# Estimates from a network trained on simulations for known or invented materials (not simulated directly)

ML-HSE06 predicts that C4H3N3O4 (P21/c) has a predicted electronic band gap of 3.8 eV.

ML-HSE06 gives Na2Pt(BrO3)6 (R-3, no. 148) a predicted electronic band gap of 4.1 eV.

ML-HSE06 gives C10H24Ga2Cl6P2 (P-1) a predicted electronic band gap of 6.2 eV.

ML-HSE06 predicts that Sr2CaY9Se12 (strontium calcium yttrium selenide) (Fmmm, no. 69) has a predicted electronic band gap of 0.0 eV.

ML-HSE06 gives CaRhAsO6 (P-31c) a predicted electronic band gap of 1.2 eV.

ML-HSE06 gives Ba2GeTh2 (C2/m, no. 12) a predicted electronic band gap of 0.0 eV.

ML-HSE06 gives Se20H36PdS8 (P-1, no. 2) a predicted electronic band gap of 1.3 eV.

ML-HSE06 gives Rb3GeSe3 (P-1, no. 2) a predicted electronic band gap of 2.7 eV.